Predictions of a model fitted to DFT for real and hypothetical materials:

(151)-oriented PaTa2 surface (Cmcm) | ML-r2SCAN+rVV10 | specific surface energy 2.4 J/m^2
Ti6VO12 (P1), (01-1) surface | ML-DFT-r2SCAN | specific surface energy 1.1 J/m^2
(110)-oriented OS15Sn4Sr12 surface (I-43m) | ML-DFT-r2SCAN | specific surface energy 0.6 J/m^2
(001)-oriented H8Hf7Mg6Sn6 surface (I4/mmm) | ML-DFT-r2SCAN | specific surface energy 0.6 J/m^2
(0001)-oriented CaMn6P4 surface (P-6m2) | ML-DFT-r2SCAN | specific surface energy 1.4 J/m^2
(100)-oriented Cs4O4Pb surface (P21/c) | ML-r2SCAN+rVV10 | specific surface energy 0.3 J/m^2
(20-3)-oriented OSr2Zr4 surface (C2/m) | ML-DFT-r2SCAN | specific surface energy 0.9 J/m^2
(010)-oriented Al3Ba2Zn3 surface (Pmmm) | ML-DFT-r2SCAN | specific surface energy 0.6 J/m^2